# Learned estimates of DFT results for known or invented materials (not first-principles results)

When Mo3Be on amorphous HfO2 is calculated with ML-r2SCAN meta-GGA (remark: a learned potential made the glass), the work of separation W_sep without relaxation is 2.8 J/m2.
When a film of crystalline Hf3TaC4 on ZrO2 is calculated with ML-r2SCAN meta-GGA (remark: a learned potential made the glass), the work of separation W_sep without relaxation is 2.2 J/m2.
We ran ML-r2SCAN meta-GGA on BaNi2Bi2 (space group P4/nmm) and found that its plasma frequency ωp is 3.7 eV.
We ran ML-r2SCAN+rVV10 on the Ga_Pb + Pb_Ga antisite pair in GaPb (space group P63mc) (charge: 0) and found that its antisite pair formation energy (nearby sites) is 0.3 eV.
We ran an ML model of a learned potential on amorphous As39La38Al23 oxide and found that its density is 4.7 g/cm³.
When Mg on In's site in AgZn2InTe4 (space group I-42m) is calculated with ML-r2SCAN+rVV10 with HSE06 band edges (remark: further charges may be stable), the (0/−) charge transition level above the VBM is 0.0 eV.
When In2NpCl4F2 (space group C2/m) is calculated with ML-r2SCANh, the static dielectric constant is 17.
We ran ML-r2SCAN meta-GGA on YSbTe (space group P4/nmm) and found that its rigidity modulus is 36 GPa.
We ran ML-HSE06 hybrid DFT on Mo2WSe4S2 (space group P-6m2) and found that its estimated energy band gap is 1.0 eV.
We ran ML-r2SCAN meta-GGA on the (103) surface of MgCuGe2 (space group P4/mmm) and found that its specific surface energy is 0.5 J/m2.
When the AlP0.8125Sb0.1875/Si0.78125Ge0.15625Sn0.0625 heterojunction, strained to Si0.875Sn0.125 (001) is calculated with ML-HSE06 + SOC (remark: this method failed a lab check), the VBO (AlP0.8125Sb0.1875 − Si0.78125Ge0.15625Sn0.0625) is -0.5 eV.
When C8H6Cl3NO (space group Pc) is calculated with ML-r2SCAN+rVV10, the formation energy is -0.2 eV per atom.
When V5Si2B (space group I4/mcm) is calculated with ML-r2SCAN meta-GGA, the rigidity modulus is 157 GPa.
When Cu(001) on BeO(11−20) (wurtzite structure) is calculated with ML-r2SCAN+rVV10 with HSE06 band edges, the ΦBn is 5.0 eV.
We ran ML-r2SCAN+rVV10 on Cr(110)/KMgF3(110) (remark: this method failed a lab check) and found that its work of separation (WoS) is 0.9 J/m2.
We ran ML-HSE06 + SOC on the ZnSe/In0.25Ga0.75As heterojunction, strained to InP (001) (remark: this method failed a lab check) and found that its CBO (In0.25Ga0.75As − ZnSe) is -0.5 eV.